Estimates, from a fitted model

# ML-estimated band gap [electron-volts]; ML-estimated Debye characteristic temperature [K]
Sb<sub>0.88</sub>Bi<sub>0.12</sub>SI: 1.76 150
SiBe4Se6: 3.24 350
K<sub>3</sub>O<sub>13</sub>VW<sub>3</sub>: 2.72 280
O<sub>20</sub>Se<sub>3</sub>Sr<sub>9</sub>Ti: 3.67 390
CoTe<sub>1.504</sub>Ti<sub>0.376</sub>: 0.13 220
In<sub>0.08</sub>Ga<sub>0.92</sub>N: 2.97 600
InTe<sub>3</sub>Y: 1.03 160
TaIr<sub>0.6</sub>Rh<sub>0.4</sub>Sn (space group F-43m): 1.50 290
ZrCuO3: 2.67 450
Ag2ZnGe2S6 (space group Cc): 2.47 250
Sm0.15Y0.85SbPt: 0.17 280
Sr<sub>0.8</sub>Ba<sub>0.2</sub>CuSF (space group P4/nmm): 3.14 330
GeSe4Zn2: 2.11 250
KNb<sub>3</sub>O<sub>12</sub>S<sub>2</sub>: 3.43 360
Ga<sub>0.98</sub>Mn<sub>0.02</sub>N: 3.07 620
YbGa3Bi4O12: 3.01 310